# Approximate values from a learned model for real and hypothetical materials

Task: estimate the ML-HSE06 result for Al on Se's site in Sc2SeS2 (Immm) (remark: further charges may be stable).
Answer: acceptor ionization energy (0/-) 1.84 eV

Q: What does ML-r²SCAN give for BiAu3S6 (C2/m, monoclinic) (remark: without LO-TO splitting)?
A: The ω_max(Γ) is 372 cm-1.